Machine-learning estimates, not calculations

Compound, Functional, Ideal work of separation (W_sep) [J/m^2]
I4/mmm TaNi2(001) on I4/mcm Mo2B(001), estimated r2SCAN+rVV10, 4.87